Mg2CeV3O8 (R-3)
functional: ML-r²SCAN+U
minimum lattice thermal conductivity: 1.62 W m-1 K-1

YSc6Ti2Ag3As3 (P3m1)
functional: ML-DFT-r2SCAN
remark: probably metallic, and in good metals electrons carry most of the heat
minimum lattice thermal conductivity: 0.781 W m-1 K-1